Estimated by a model fitted to DFT

Calculations on interstitial tantalum (Ta_i) diffusion in zinc-blende GaSb (space group #216) (q=+1) with surrogate r2SCAN yield a migration barrier of 1.37 eV.
Calculations on F on O's site next to interstitial Be in MgO (space group Fm-3m) with surrogate HSE06 yield a complex binding energy for F_O[1+] + Be_i[2+] -> (F_O–Be_i)[3+] (energy cost of separating the pair) of -0.94 eV.
Calculations on an iron–titanium defect pair (Fe_La–Ti_Al) in rhombohedral LaAlO3 (space group #167) with estimated HSE06 yield a complex binding energy for Fe_La[0] + Ti_Al[1+] -> (Fe_La–Ti_Al)[1+] (energy cost of separating the pair) of 0.19 eV.
Calculations on a lutetium–titanium defect pair (Lu_Si–Ti_Si) in beta-Si3N4 with ML-HSE06 yield a complex binding energy for Lu_Si[0] + Ti_Si[0] -> (Lu_Si–Ti_Si)[0] (energy cost of separating the pair) of 0.23 eV.
Calculations on a carbon–tungsten defect pair (C_N–W_Ga) in wurtzite GaN with ML-HSE06 yield a complex binding energy for C_N[1-] + W_Ga[1+] -> (C_N–W_Ga)[0] (energy cost of separating the pair) of 1.04 eV.
With ML-HSE06, we obtain for a hydrogen–lithium defect pair (H_i–Li_i) in HfZrO4 (space group #7) (alloy with ordered site occupancy) (remark: shallow levels aren't counted) a transition level ε(0/2-) measured from the VBM of 5.28 eV.
With estimated r2SCAN, we obtain for Sr migration by the vacancy mechanism in SiC (space group P63mc) (4H, on C's site, paired with a vacancy of C, charge -2) a migration barrier of 4.31 eV.
With ML-predicted r2SCAN, we obtain for interstitial calcium (Ca_i) diffusion in bixbyite Sc2O3 (space group #206) (q=+2) a migration barrier of 1.83 eV.
Calculations on interstitial arsenic (As_i) diffusion in fluorite-type CaF2 (space group #225) (q=+3) with ML-estimated HSE06 yield a migration barrier of 1.99 eV.
With surrogate HSE06, we obtain for Nb on Zr's site next to interstitial Be in monoclinic ZrO2 (space group P21/c) a complex binding energy for Nb_Zr[1+] + Be_i[2+] -> (Nb_Zr–Be_i)[3+] (energy cost of separating the pair) of -0.2 eV.
Calculations on W on Hf's site next to interstitial Cr in monoclinic HfO2 (space group P21/c) with ML-predicted HSE06 (remark: shallow levels aren't counted) yield a transition level ε(1-/2-) measured from the VBM of 4.99 eV.
With ML-estimated HSE06, we obtain for a carbon–silicon defect pair (C_i–Si_i) in Si-I (remark: shallow levels aren't counted) a transition level ε(1+/0) measured from the VBM of 0.57 eV.
Calculations on a carbon–strontium defect pair (C_Ge–Sr_Ge) in diamond-cubic Ge (space group #227) with estimated HSE06 (remark: shallow levels aren't counted) yield a transition level ε(1-/2-) measured down from the CBM of 0.2 eV.
Calculations on a tin–strontium defect pair (Sn_Si–Sr_Si) in quartz (SiO2) (space group #154) with ML-estimated HSE06 (remark: shallow levels aren't counted) yield a transition level ε(1+/0) measured from the VBM of 1.1 eV.
With ML-predicted HSE06, we obtain for I on As's site next to a vacancy of Ga in zinc-blende GaAs (space group F-43m) (remark: shallow levels aren't counted) a transition level ε(0/1-) measured from the VBM of 0.24 eV.
Calculations on a cobalt–fluorine defect pair (Co_i–F_i) in θ-Al2O3 with estimated HSE06 yield a complex binding energy for neutral pair from neutral constituents (energy cost of separating the pair) of 4.91 eV.
Calculations on interstitial chlorine (Cl_i) diffusion in bulk 2H-MoS2 (space group #194) (q=+1) with ML-estimated HSE06 yield a migration barrier of 0.63 eV.
With ML-estimated HSE06, we obtain for a carbon–ruthenium defect pair (C_Si–Ru_Si) in zinc-blende SiGe (alloy with ordered site occupancy) a complex binding energy for C_Si[0] + Ru_Si[2+] -> (C_Si–Ru_Si)[2+] (energy cost of separating the pair) of 0.07 eV.
Calculations on a scandium–scandium defect pair (Sc_Si–Sc_Si) in zircon (ZrSiO4) with ML-HSE06 (remark: shallow levels aren't counted) yield a transition level ε(1-/2-) measured from the VBM of 1.2 eV.
Calculations on V_Co-mediated Fe_Co diffusion in hcp Co (space group #194) with estimated r2SCAN yield a migration barrier of 0.74 eV.
With ML-estimated HSE06, we obtain for a nitrogen–strontium defect pair (N_S–Sr_Zn) in zinc-blende ZnS (space group #216) (remark: shallow levels aren't counted) a transition level ε(1+/0) measured from the VBM of 0.14 eV.
With ML-estimated HSE06, we obtain for a sodium–tin defect pair (Na_In–Sn_In) in InGaZnO4 (space group #10) (alloy with ordered site occupancy) (remark: shallow levels aren't counted) a transition level ε(1+/0) measured from the VBM of 0.26 eV.
With ML-predicted HSE06, we obtain for a lithium–silicon defect pair (Li_Ga–Si_O) in beta-Ga2O3 a complex binding energy for Li_Ga[2-] + Si_O[0] -> (Li_Ga–Si_O)[2-] (energy cost of separating the pair) of 0.3 eV.
With estimated HSE06, we obtain for a fluorine–lithium defect pair (F_i–Li_i) in wurtzite ZnO (space group #186) a complex binding energy for neutral pair from neutral constituents (energy cost of separating the pair) of 2.77 eV.